Note: every value here is a machine-learned estimate of the named method's result; none was calculated or measured. Some random noise has been added.

In the case of substitutional Sr on the Al site directly beside the Cd-on-Al substitution in Al2O3 (C2/m), the neutral binding energy (referenced to the two isolated neutral defects, positive if pairing is favoured) from ML-estimated HSE06 is 0.25 eV.
The predicted binding energy (cost of moving the two defects far apart, all species neutral) for a single Zn interstitial adjacent to the Na interstitial in bixbyite In2O3, using ML-estimated HSE06, is 0.32 eV.
Estimated total cluster binding energy for the dopant-decorated vacancy SnGa3V in Ge (Fd-3m) (remark: all defects neutral) (ML-estimated HSE06): 2.3 eV.
ML-estimated r2SCAN predicts the work of separation (relaxed separated slabs minus the joined interface, per unit area, with the impurity on its preferred side) for the Cd(0001)/LaOBr(001) (matlockite structure) stack with a sheet density of 2.3e14 H atoms per cm² between the layers (remark: not checked against measurements) to be 0.1 J/m2.
In the case of the Cl_P substitutional defect and one Cl atom in an interstitial position side by side in zinc-blende GaP, the pairing energy (isolated neutral defects minus neutral pair, positive if bound) from ML-estimated HSE06 is 3.0 eV.
For C at a site normally held by Si at an interface site in the WSi2/SiGe(110) stack (remark: an idealized interface), the ML-estimated r2SCAN interface segregation energy (referenced to the dopant inside the semiconductor, negative if the best interface site attracts it) is about -0.9 eV.
Method: ML-estimated HSE06; property: capture energy (drop in energy on adding one neutral interstitial to the neutral cluster); structure: an interstitial C atom held at a vacant site bordered by three Be in substitutional positions in silicon; value: about 3.3 eV.
At the ML-estimated r2SCAN level, the interface segregation energy (lowest-energy interface site minus semiconductor bulk site) for one Ge atom in place of a host Si atom at the Si(110) face beneath a layer of La (remark: an idealized interface) is 0.09 eV.
